{"formula": "C16H8Cl3Cr2N4S4Se4", "sg": "P-1, #2", "xc": "ML-r2SCAN+rVV10", "elastic constant (C66) [GPa]": 7.1}
{"formula": "C8H14CdN4O6", "sg": "P21, #4", "xc": "ML-r2SCAN+rVV10", "elastic constant (C66) [GPa]": 9.7}
{"formula": "intermetallic Mg4Al4ZnPt3", "sg": "Fmmm, #69", "xc": "ML-r2SCAN", "elastic constant (C66) [GPa]": 39.0}
{"formula": "CaTi12Ga2Ag4Bi3", "sg": "P1, #1", "xc": "ML-r2SCAN", "elastic constant (C66) [GPa]": 50.0}
{"formula": "Zr3Sc2Pt6Rh6Au4", "sg": "P4mm, #99", "xc": "ML-r2SCAN", "elastic constant (C66) [GPa]": 95.8}
{"formula": "calcium hafnium titanium oxide (Ca10Hf3Ti2O20)", "sg": "P1, #1", "xc": "ML-r2SCAN", "elastic constant (C66) [GPa]": 69.9}
{"formula": "VCr3Cu3P4S16O3", "sg": "P21, #4", "xc": "ML-r2SCAN+U", "elastic constant (C66) [GPa]": 20.8}
{"formula": "niobium hafnium nitride (NbHf3N)", "sg": "Cmcm, #63", "xc": "ML-r2SCAN", "elastic constant (C66) [GPa]": 84.8}
{"formula": "RbEuGeS4", "sg": "P212121, #19", "xc": "ML-r2SCAN+rVV10", "elastic constant (C66) [GPa]": 16.4}
{"formula": "tantalum palladium phosphide (TaPd4P16)", "sg": "C2/c, #15", "xc": "ML-r2SCAN", "elastic constant (C66) [GPa]": 67.0}
{"formula": "C4H8CaO10P2", "sg": "P2/c, #13", "xc": "ML-r2SCAN+rVV10", "elastic constant (C66) [GPa]": 15.8}
{"formula": "intermetallic La2In3Ir2", "sg": "C2/m, #12", "xc": "ML-r2SCAN", "elastic constant (C66) [GPa]": 32.8}
{"formula": "lanthanum neodymium niobium oxide (LaNdNb2O8)", "sg": "P21/c, #14", "xc": "ML-r2SCAN", "elastic constant (C66) [GPa]": 47.1}
{"formula": "intermetallic ZrMn5Al7", "sg": "Cm, #8", "xc": "ML-r2SCAN", "elastic constant (C66) [GPa]": 73.2}
{"formula": "AgLa2Te3F", "sg": "P21/m, #11", "xc": "ML-r2SCAN", "elastic constant (C66) [GPa]": 26.2}
{"formula": "strontium zirconium selenide (Sr3ZrSe5)", "sg": "Cmcm, #63", "xc": "ML-r2SCAN", "elastic constant (C66) [GPa]": 21.9}
{"formula": "Ba2SnSN", "sg": "P21/m, #11", "xc": "ML-r2SCAN+rVV10", "elastic constant (C66) [GPa]": 18.9}
{"formula": "nickel phosphide (NiP4)", "sg": "P21/c, #14", "xc": "ML-r2SCAN", "elastic constant (C66) [GPa]": 57.8}
{"formula": "intermetallic RuRhBi3", "sg": "Cmmm, #65", "xc": "ML-r2SCAN+rVV10", "elastic constant (C66) [GPa]": 23.3}
{"formula": "ZrGeSeS3", "sg": "Pmn21", "xc": "ML-r2SCAN+rVV10", "elastic constant (C66) [GPa]": 31.1}
{"formula": "intermetallic V6RhPd", "sg": "P4/mmm, #123", "xc": "ML-r2SCAN", "elastic constant (C66) [GPa]": 81.2}
{"formula": "MgZrScAl7Ni6", "sg": "Cm, #8", "xc": "ML-r2SCAN", "elastic constant (C66) [GPa]": 79.0}
{"formula": "cobalt zinc arsenide (CoZnAs)", "sg": "P4/nmm, #129", "xc": "ML-r2SCAN", "elastic constant (C66) [GPa]": 56.3}
{"formula": "intermetallic MnIr6Sc5", "sg": "Cmmm, #65", "xc": "ML-r2SCAN", "elastic constant (C66) [GPa]": 83.7}